cubic TlBr(100)/monoclinic LuTaO<sub>4</sub>(010) heterojunction / ML-r²SCAN+rVV10 with HSE06 band edges / valence offset (film less substrate) 3.3 eV
Sb<sub>2</sub>O<sub>3</sub>(100) covered by Au(111) / ML-r²SCAN+rVV10 with HSE06 band edges / electron barrier 1.5 eV
Pt<sub>12</sub>AgNiZr<sub>3</sub>Hf (C2/m) / ML-r²SCAN / plasma frequency 3.1 eV
Sb (C2/m), dilute S dopant / ML-r²SCAN+rVV10 / heat of solution from its element 0.1 eV
Sr<sub>3</sub>PoSb<sub>3</sub>As<sub>3</sub>Se<sub>11</sub> (C2) / ML-r²SCAN+rVV10 / electron effective mass 0.4 m_e
TiNaGeO<sub>4</sub> (Pnma) / ML-r²SCAN, quasi-harmonic to first order / mean linear thermal expansion at 300 K by r2SCAN 11 10⁻⁶/K
junction between Ga<sub>0.25</sub>In<sub>0.75</sub>P and In<sub>0.0625</sub>Al<sub>0.4375</sub>Ga<sub>0.5</sub>As<sub>0.375</sub>P<sub>0.625</sub>, pseudomorphic on GaAs(110) / ML-HSE06 with spin–orbit coupling (remark: this method failed a lab check) / electron barrier from the first layer into the second 0.3 eV
sodium bismuth oxide (NaBiO<sub>2</sub>) (Cm) / ML-r²SCAN / bulk modulus 41 GPa